Surrogate-model predictions

ML-r2SCAN gives vacancy-mediated S diffusion in SiC (F-43m) (3C, on Si's site, paired with a vacancy of Si, charge -1) a migration barrier of 4.15 eV. estimated r2SCAN predicts that the interstitial P atom, q = +3 in HfO2 (polar orthorhombic) has a rate-limiting migration barrier of 1.6 eV. surrogate HSE06 gives Br replacing an O atom next to an O atom occupying an Al site in α-Al2O3 (remark: shallow levels aren't counted) a (+3/+2) level measured from the valence band maximum of 0.59 eV.